ZrPdAs in Pnma, #62 / ML-HSE06 hybrid DFT / estimated band-gap energy: 0.00 eV